Estimates for ideal, clean interfaces

ML-r2SCAN+rVV10 run on NaNO₃(101̄1) [R3̄c]/CaZnF₄(001) [I4₁/a] finished: work of separation (WoS) = 0.52 J/m2